At the ML-r2SCAN level, MoNi4 on CdZnTe2(110) shows an energy per unit interface area of 1.18 J/m².

According to ML-r2SCAN, MgGa₂/AlGaN₂(0001) has an energy per unit interface area of 0.90 J/m².